Estimates for ideal, clean interfaces

At the ML-estimated r2SCAN+rVV10 level, AlGa<sub>3</sub>N<sub>4</sub>(010) [Cm] [wurtzite (11-20)] deposited on Ta<sub>3</sub>N<sub>5</sub>(110) [Cmcm] shows an interfacial work of separation of 1.8 J/m^2.
At the ML-estimated r2SCAN+rVV10 level, MoSe<sub>2</sub>(0001) [P6<sub>3</sub>/mmc] deposited on BaCu<sub>2</sub>O<sub>2</sub>(100) [I4<sub>1</sub>/amd] shows an interfacial work of separation of 0.6 J/m^2.
At the ML-estimated r2SCAN+rVV10 level, I4/mcm Co2B(110) on P63/mmc Hf(0001) shows an interfacial work of separation of 5.1 J/m^2.
According to ML-estimated r2SCAN+rVV10, Ag<sub>2</sub>BaSnS<sub>4</sub>(001) [I222] deposited on CaWO<sub>4</sub>(112) [I4<sub>1</sub>/a] has an interfacial work of separation of 0.8 J/m^2.
At the ML-estimated r2SCAN+rVV10 level, rhombohedral RbLaS2(0001) on top of orthorhombic Ag5SbS4(110) shows an interfacial work of separation of 0.3 J/m^2.
At the ML-estimated r2SCAN+rVV10 level, Zr<sub>2</sub>InN(0001) [P6<sub>3</sub>/mmc] deposited on WS<sub>2</sub>(0001) [P6<sub>3</sub>/mmc] (remark: this method failed a lab check: work of separation) shows an interfacial work of separation of 2.3 J/m^2.
According to ML-estimated r2SCAN+rVV10, NbRh<sub>3</sub>(100) [Pm-3m] deposited on VP(10-10) [P6<sub>3</sub>/mmc] has an interfacial work of separation of 4.1 J/m^2.
According to ML-estimated r2SCAN+rVV10, Sm(0001) [P6<sub>3</sub>/mmc] deposited on Si<sub>2</sub>N<sub>2</sub>O(100) [Cmc2<sub>1</sub>] (remark: this method failed a lab check: work of separation) has an interfacial work of separation of 3.3 J/m^2.
According to ML-estimated r2SCAN+rVV10, Sm(0001) [P6<sub>3</sub>/mmc] deposited on RbTmS<sub>2</sub>(10-14) [R-3m] (remark: this method failed a lab check: work of separation) has an interfacial work of separation of 1.4 J/m^2.
At the ML-estimated r2SCAN+rVV10 level, YIr<sub>2</sub>(111) [Fd-3m] deposited on SrGa<sub>4</sub>(112) [I4/mmm] shows an interfacial work of separation of 2.9 J/m^2.
At the ML-estimated r2SCAN+rVV10 level, Ag<sub>3</sub>PSe<sub>4</sub>(010) [Pmn2<sub>1</sub>] deposited on BaAgP(0001) [P6<sub>3</sub>/mmc] shows an interfacial work of separation of 0.7 J/m^2.
According to ML-estimated r2SCAN+rVV10, SrSn(001) [Cmcm] deposited on K<sub>2</sub>Se(111) [Fm-3m] (remark: this method failed a lab check: work of separation) has an interfacial work of separation of 0.4 J/m^2.
At the ML-estimated r2SCAN+rVV10 level, Co<sub>2</sub>FeAl(100) [Fm-3m] deposited on ScPt(111) [Pm-3m] shows an interfacial work of separation of 3.5 J/m^2.
At the ML-estimated r2SCAN+rVV10 level, LaNi<sub>2</sub>(111) [Fd-3m] deposited on PdCu<sub>3</sub>(100) [Pm-3m] shows an interfacial work of separation of 2.9 J/m^2.
At the ML-estimated r2SCAN+rVV10 level, LaBO<sub>3</sub>(101) [Pnma] deposited on LaYO<sub>3</sub>(001) [Pnma] shows an interfacial work of separation of 1.2 J/m^2.
According to ML-estimated r2SCAN+rVV10, Cmcm ZrSi2(010) on R-3c Al2O3(01-12) (remark: this method failed a lab check: work of separation) has an interfacial work of separation of 1.4 J/m^2.